1. NaHF2 (sodium bifluoride) [R-3m, rhombohedral]: ML-r2SCAN ⟨ħω_LO⟩ 75.0 meV
2. Rb2Ag2SeS [Cmcm, orthorhombic]: ML-r2SCAN+rVV10 and r2SCAN ⟨ħω_LO⟩ 16.5 meV
3. Cd2Si5As6 [P1, triclinic]: ML-r2SCAN ⟨ħω_LO⟩ 20.0 meV
4. Rb3SbS3 [R3m, rhombohedral]: ML-r2SCAN+rVV10 and r2SCAN ⟨ħω_LO⟩ 21.6 meV
5. Zn2MoWO8 [Pma2, orthorhombic]: ML-r2SCAN ⟨ħω_LO⟩ 63.2 meV
6. Rb4Be3Au2O8 [Aea2, orthorhombic]: ML-r2SCAN ⟨ħω_LO⟩ 35.3 meV
7. Gd9Y3Sb4O12 [C2, monoclinic]: ML-r2SCAN ⟨ħω_LO⟩ 41.2 meV
8. Mg(ClO4)2 (magnesium perchlorate) [P2_1/c, monoclinic]: ML-r2SCAN ⟨ħω_LO⟩ 64.9 meV
9. Na2Ni3S4 [Fmmm, orthorhombic]: ML-r2SCAN ⟨ħω_LO⟩ 14.9 meV
10. YScV2O8 [I-4m2]: ML-r2SCAN ⟨ħω_LO⟩ 64.3 meV
11. SrLi2CaAl2Cl12 [Cc, monoclinic]: ML-r2SCAN ⟨ħω_LO⟩ 29.6 meV
12. TlGeAsSe [P21/c]: ML-r2SCAN+rVV10 and r2SCAN ⟨ħω_LO⟩ 12.0 meV
13. Nd2ZnPdWO9 [Pm, monoclinic]: ML-r2SCAN ⟨ħω_LO⟩ 55.3 meV
14. ZrTaNbO7 [Pa-3]: ML-r2SCAN ⟨ħω_LO⟩ 77.1 meV
15. Sr6Sb3H11C20N4 [P-1, triclinic]: ML-r2SCAN+rVV10 and r2SCAN ⟨ħω_LO⟩ 29.6 meV
16. SrP5 [P2_1, monoclinic]: ML-r2SCAN ⟨ħω_LO⟩ 15.7 meV